ReMg2Si2(111) (No. 127) by ML-r²SCAN → E_vac − EF 4.2 eV
Y3PN (No. 11) by ML-r2SCAN+rVV10 → E_f -1.5 eV per atom
monolayer GeSe/Bi(0001) by ML-r2SCAN+rVV10 → Wad (unrelaxed) 0.4 J m-2
GaIrMnY (No. 160) by ML-r²SCAN → incompressibility 107 GPa
Ta16AlBa7O48 (No. 1) by ML-r2SCAN+U, with HSE06's ε∞ → static εr 21
Li2CdHgS5 (R3c) by ML-r²SCAN → electronic dielectric permittivity εel (r2SCAN meta-GGA) 5.9
Fe–Sc–B amorphous alloy (80 at.% Fe, 6 at.% Sc and 14 at.% B) by ML-r²SCAN (remark: a learned potential made the glass) → formation energy 0.0 eV per atom
Ru2Ca5(112) (No. 15) by ML-r²SCAN → E_vac − EF 2.8 eV
PtCrAgS4 (No. 74) by ML-r2SCAN and PBEsol+U → static εr 15
Sc3Zr on amorphous HfSiO4 by ML-r²SCAN (remark: a learned potential made the glass; this method failed a lab check) → gate electrode EWF 3.7 eV
Hg3SnMg6P2Cl8O12 (No. 2) by ML-r2SCAN+rVV10 → E_f -2.2 eV per atom
monolayer Sb2Te3/Mo(110) by ML-r2SCAN+rVV10 with HSE06 band edges (remark: this method failed a lab check) → Schottky barrier Φn -0.3 eV
WPtSe4 (No. 149) by ML-r2SCAN+rVV10 → static εr 13
AlZn2Ir6 (No. 189) by ML-r²SCAN → E_f -0.2 eV per atom
BaTe2(112) on a MgO(100) substrate by ML-r2SCAN+rVV10 with HSE06 band edges → VBO (film relative to the substrate) 2.8 eV
Al3MnCa2(10-11) (No. 166) by ML-r²SCAN → E_vac − EF 2.8 eV